Estimates, from a fitted model

Columns: ML-estimated band gap [eV]; ML-estimated highest zone-center phonon frequency [cm⁻¹]; ML-estimated heat conductivity [W/(m K)]
Eu₂HgSe₅ | 1.08 199 1.00
Na₂Al₀.₄In₁.₆SiS₆ (space group Cc) | 3.38 571 1.11
Ag₁.₁Cu₁.₉PS₄ (space group Pmn2₁) | 2.41 516 0.76
Na₀.₈Ag₀.₂BiSe₂ | 0.57 165 0.55
Mn₂WO₆ | 1.68 873 4.85
CuIr₀.₉₃Pt₁.₀₇Se₄ | 0.44 249 1.95
CeBrO | 3.09 407 2.46
Eu₈Ge₄Te₁₅ | 1.12 200 0.87
BaZrS₂.₀₈Se₀.₉₂ | 1.63 379 1.23
Rb2ZrFeAs2S7 | 1.39 417 0.81
In₀.₉₂Ga₀.₀₈Bi₄Te₇ | 0.24 145 0.62
Al₄SiS₄ | 2.60 506 3.13
Cu₂ZnSn₀.₄₅Ge₀.₅₅S₄ | 1.80 386 2.79
KCuO₄ | 1.69 907 2.52
ZnS₀.₈₆Se₀.₁₄ (space group F4̄3m) | 3.32 321 7.3
Sn₂SbO₀.₇₃Se₁.₂₇I₃ | 1.53 437 0.436